Sn₃Al₂ [Cmmm, #65]; ML-r2SCAN; ε_2^inter(1.25 eV) 43